Surrogate-model predictions

estimated HSE06 predicts that the Ba_Ga-Ga_i complex in beta-Ga2O3 in C2/m has a binding energy of the complex formed via Ba_Ga(-1) + Ga_i(+3) → Ba_Ga–Ga_i(+2) of 1.77 eV.